Neural-network predictions for known or invented materials

With ML-r2SCAN+rVV10, we obtain for amorphous Ge29Se27Te44 (remark: a learned potential made the glass) a modulus of elasticity of 19.3 GPa.
Calculations on amorphous B18C70N12 (2.802 g/cm3) with ML-r2SCAN+rVV10 (remark: a learned potential made the glass) yield a modulus of elasticity of 466 GPa.